Surrogate-model predictions for possibly hypothetical materials (not simulated directly).

With ML-r2SCAN, we obtain for an YIn/ZnSe(001) stack a specific interfacial energy of -1.5 J/m^2.
With ML-r2SCAN, we obtain for a ScAl3/InP(100) stack a specific interfacial energy of 0.3 J/m^2.
Calculations on a Ta2AlC/ZnS(001) stack with ML-r2SCAN yield a specific interfacial energy of 0.2 J/m^2.
With ML-r2SCAN, we obtain for a V3Pt/3C-SiC(110) stack a specific interfacial energy of 2.1 J/m^2.
Calculations on HfGe2 on Si(001) with ML-r2SCAN yield a specific interfacial energy of 0.7 J/m^2.
Calculations on a TaGe2/AlN(10-10) stack with ML-r2SCAN yield a specific interfacial energy of 2.4 J/m^2.
Calculations on a TiC/GaSb(110) stack with ML-r2SCAN yield a specific interfacial energy of 0.9 J/m^2.
Calculations on a ScZn/GaSb(100) stack with ML-r2SCAN yield a specific interfacial energy of -0.2 J/m^2.